Machine-learning estimates, not calculations

With estimated HSE06, we obtain for bismuth on the silicon site next to a carbon vacancy defect (BiSi–VC) in 4H-SiC (remark: shallow levels aren't counted) a (+3/+2) charge transition level above the VBM of 0.54 eV.